Task: estimate the ML-r2SCAN+rVV10 result for I4/mmm In(110) on Pnma Bi2S3(100) (remark: this method failed a lab check).
Answer: work of separation 0.43 J/m²

Task: estimate the ML-r2SCAN+rVV10 result for cubic ZrRh3(100)/orthorhombic Ca2Sn(001) (remark: this method failed a lab check).
Answer: work of separation 2.84 J/m²

Q: What does ML-r2SCAN+rVV10 give for monoclinic AlGa3N4(010) [wurtzite (11-20)]/rhombohedral Al2O3(01-12) (remark: this method failed a lab check)?
A: The work of separation is 2.64 J/m².

Task: estimate the ML-r2SCAN+rVV10 result for orthorhombic PtGe(001)/orthorhombic Sc2Se3(111) (remark: this method failed a lab check).
Answer: work of separation 0.79 J/m²

Task: estimate the ML-r2SCAN+rVV10 result for chalcopyrite CuInTe2(103)/trigonal BiPO4(10-10) (remark: this method failed a lab check).
Answer: work of separation 0.50 J/m²

Q: What does ML-r2SCAN+rVV10 give for orthorhombic PdF4(110)/trigonal GaAsO4(01-12) (remark: this method failed a lab check)?
A: The work of separation is 0.96 J/m².

Task: estimate the ML-r2SCAN+rVV10 result for P-3m1 Sb2Te(0001) on C2/c ZrMo2O8(20-1) (remark: this method failed a lab check).
Answer: work of separation 0.28 J/m²

Q: What does ML-r2SCAN+rVV10 give for cubic Na2S(111)/tetragonal AgAlS2(101) (remark: this method failed a lab check)?
A: The work of separation is 0.61 J/m².

Task: estimate the ML-r2SCAN+rVV10 result for cubic RuAl(110)/monoclinic CoGe(100) (remark: this method failed a lab check).
Answer: work of separation 3.81 J/m²

Q: What does ML-r2SCAN+rVV10 give for fcc Al(100)/hexagonal MoC(11-20) (remark: this method failed a lab check)?
A: The work of separation is 3.80 J/m².

Q: What does ML-r2SCAN+rVV10 give for P4/mbm YB4(100) on Fd-3m Ge(111) (remark: this method failed a lab check)?
A: The work of separation is 2.33 J/m².

Q: What does ML-r2SCAN+rVV10 give for monoclinic Cu2SiSe3(010)/orthorhombic NiGe(001) (remark: this method failed a lab check)?
A: The work of separation is 1.29 J/m².